Surrogate-model predictions for real and hypothetical materials (not simulated directly):

rhombohedral Y2Ba17 (R-3m, no. 166) | ML-r2SCAN meta-GGA | intensity reflection coefficient at 450 nm: 55.1 %
monoclinic Pd3PtAl3Ga (Cm, no. 8) | ML-r2SCAN meta-GGA | elastic constant C33: 244 GPa
rhombohedral In2Co12SnGeBi2Ir6 (R3m, no. 160) | ML-r2SCAN meta-GGA | elastic constant C12: 119 GPa
trigonal RbTlB2Cl8 (P-3, no. 147) | ML-r2SCAN + SOC | spin-splitting energy ΔE (CB): 0.0 meV
monoclinic Fe2NF3 (P21/c, no. 14) | ML-r2SCAN+U | estimated min. direct gap: 2.02 eV
triclinic Rb2PaF7 (P-1, no. 2) | ML-r2SCAN meta-GGA | B/G: 2.45
monoclinic CaScSbO6 (C2/c, no. 15) | ML-r2SCAN+U shifted to the HSE06 gap | refractive index n (λ → ∞): 1.86
monoclinic BaF3 (P21/m, no. 11) | ML-r2SCAN meta-GGA | highest LO phonon frequency at Γ: 463 cm^-1
Mg2LaInS5 (Cmc21) | ML-r2SCAN+rVV10 and r2SCAN | electron polaron binding energy: 55 meV
Zr5Ga3C (P63/mcm) | ML-r2SCAN meta-GGA | smallest principal plasma frequency: 1.76 eV
K2BrIF8 (Immm) | ML-r2SCAN + SOC | r²SCAN bandgap including SOC: 3.36 eV
monoclinic As2Sn4O7 (C2/m, no. 12) | ML-r2SCAN+rVV10 | Poisson's ratio ν: 0.228
Mn6As4P8O39 (C2221) | ML-r2SCAN+U and HSE06 | integrated intensity of the strongest infrared absorption band: 6931 km/mol
monoclinic Ag2In2SeS3 (C2, no. 5), F-on-Se substitution, under the most favorable growth conditions for the defect | ML-r2SCAN with HSE06 band edges (remark: further charges may be stable) | defect formation energy of the +1 charge state for EF at the valence band edge: 0.32 eV
Pb2ZrTiO6 (R3m) | ML-r2SCAN meta-GGA | ionic permittivity: 105
Y6ScCr6BiO30 (C2/c) | ML-r2SCAN shifted to the HSE06 gap + SOC | n at 589 nm: 2.30
Bi2GeS4 (C2/m) | ML-r2SCAN+rVV10 | B/G: 2.00
hexagonal Hf4BiSbAs2 (P-6m2, no. 187) | ML-r2SCAN meta-GGA | elastic constant C11: 174 GPa
orthorhombic ordered Ca0.5Ba0.5S (Pna21, no. 33) | ML-r2SCAN meta-GGA | elastic constant C66: 16.8 GPa
rhombohedral PuPd2Sb7 (R3m, no. 160) | ML-r2SCAN meta-GGA (remark: probably metallic, and in good metals electrons carry most of the heat) | minimum lattice thermal conductivity: 0.458 W/m·K
NaHoSi (P63mc) | ML-r2SCAN meta-GGA | imaginary dielectric function ε2 (interband only) at 0.75 eV: 6.3
monoclinic Hf2Zr2Pd (C2/m, no. 12) | ML-r2SCAN meta-GGA | imaginary dielectric function ε2 (interband only) at 0.5 eV: 95
trigonal Zr3C2Te (P-3m1, no. 164) | ML-r2SCAN meta-GGA | Im(ε) at 633 nm: 11.2
CdSTe (Te content 37.5%)/In0.5625Ga0.4375As0.5Sb0.5 on a (001) In0.54Al0.46As substrate | ML-HSE06 + SOC | estimated bandgap of the first layer: 1.17 eV